Machine-learning estimates, not calculations

{"compound": "Be(0001) on In2O3(0001) (corundum structure)", "method": "ML-predicted r2SCAN+rVV10", "remark": "this method failed a lab check: a work of adhesion's change between two substrates", "work of separation [J/m²]": 1.43}
{"compound": "tetragonal CuInSe2(101)/hexagonal CdS(10-10) interface", "method": "ML-predicted r2SCAN+rVV10", "work of separation [J/m²]": 0.59}
{"compound": "hexagonal NbAu2(11-20)/spinel Co3O4(110) interface", "method": "ML-predicted r2SCAN+rVV10", "remark": "this method failed a lab check: work of separation", "work of separation [J/m²]": 2.51}
{"compound": "Pd(001)/ScB2(10−11)", "method": "ML-predicted r2SCAN+rVV10", "remark": "this method has passed no lab check, and failed one on pairs that react", "work of separation [J/m²]": 3.93}